compound  symmetry  case  method  remark  result
O7 Rb6 Zr2  P2₁/c  -  ML-DFT-HSE06  -  ε_inf 2.68
Ga8 Ir3 Tm3  Immm  -  ML-DFT-r2SCAN  -  E_f -0.74 eV per atom
amorphous In15As9Bi76  -  -  ML-r2SCAN+rVV10  a learned potential made the glass  formation energy per atom (E_form) 0.03 eV per atom
Tl(0001)/LaAlO₃(112̄0) interface  -  -  ML-r2SCAN+rVV10 with HSE06 band edges  -  barrier height Φ_Bn 1.27 eV
Ca1 Cu5 O6  C2/m  -  ML-r2SCAN and r2SCAN+rVV10  -  ε_inf 6.52
As1 P1 Sn1 Zn1  I2₁2₁2₁  -  ML-r2SCAN+rVV10  -  valence-band hole effective mass 0.36 m₀
PtP₂(100) covered by TiW(110) [bcc (110)]  -  -  ML-r2SCAN+rVV10  this method failed a lab check  interfacial work of separation 4.12 J m⁻²
LaPd₃ contact on Si(110)  -  -  ML-r2SCAN with HSE06 band edges  this method failed a lab check  barrier height Φ_Bn 0.59 eV
Bi6 Ra3 Sc8 Sn2 Sr1  P4̄m2  -  ML-DFT-r2SCAN  -  shear modulus 24.9 GPa
Bi2 O4 Pb1  P2₁  -  ML-DFT-HSE06  -  predicted band-gap energy 2.86 eV
Ag2 In2 Se3 Te1  C2  neutral V_Ag, Ag-rich chemical potentials  ML-r2SCAN+rVV10  -  formation energy E_f 0.57 eV
glassy (B₂O₃)₀.₆₆₄(MgO)₀.₂₃(Ta₂O₅)₀.₀₆₂(La₂O₃)₀.₀₄₄  -  -  ML-r2SCAN+rVV10  a learned potential made the glass  density ρ 3.04 g/cc